Calculated results with some random noise added

formula & space group & system & method & remark & result \\
\hline
monoclinic HfO2 & - & Ta on Hf's site next to Y on Hf's site & approximate HSE06 & - & E_B (neutral) 4.37 eV \\
β-Ga2O3 & C2/m & complex of Li on the Ga sublattice and a single Fe atom replacing Ga at nearest-neighbour separation & approximate HSE06 & - & E(-1/-2) − E_VBM 1.48 eV \\
4H-SiC & - & complex of a C vacancy and substitutional vanadium on the Si site & approximate HSE & - & binding energy of the complex (positive = bound) for (vanadium$_{\mathrm{Si}}$-V$_{\mathrm{C}}$)$^{+1}$ from vanadium$_{\mathrm{Si}}^{0}$ + V$_{\mathrm{C}}^{+1}$ 1.57 eV \\
silicon & - & S_Si-N_i pair & approximate HSE06 & - & pair binding energy at total charge 0 1.87 eV \\
wurtzite AlN & - & complex of Mg at a site normally held by Al and Hf occupying one Al site at nearest-neighbour separation & approximate HSE06 & - & binding energy (positive if they attract) (between neutral defects) 4.18 eV \\
theta-Al2O3 & C2/m & Mg_Al-H_i pair & approximate HSE06 & - & stabilization energy of the pair in Mg_Al(-1) + H_i(+1) → Mg_Al–H_i(0) 1.19 eV \\
Hf0.5Zr0.5O2 in hafnia's polar orthorhombic form, with Hf and Zr in alternate (001) planes & - & Mg_Hf-Sc_Hf complex & approximate HSE06 & the host may rearrange around Mg_Hf–Sc_Hf(0) & ε(0/-1) referenced to the valence band edge 0.85 eV \\
α-quartz SiO2 & - & nearest-neighbour pair of Ga on the Si sublattice and the Li_i defect & approximate HSE06 & Ga_Si–Li_i can rearrange into a lower defect & binding energy with pair and constituents neutral 7.38 eV \\
TiO2 & P42/mnm & S hopping via vacancies, rutile, on O's site, paired with a vacancy of O, charge +2 & approximate r2SCAN & - & long-range migration barrier (within the (0 0 1) plane) 1.52 eV \\
hexagonal La2O3 & P-3m1 & complex of the Si-on-La substitution and Sr occupying one La site at nearest-neighbour separation & approximate HSE06 & - & binding energy (positive if they attract) (between neutral defects) 4.38 eV \\